The material of interest, K2MnS1.5Te0.5 [No. 72], has an ML-estimated fundamental band gap of 2.2 electron volts.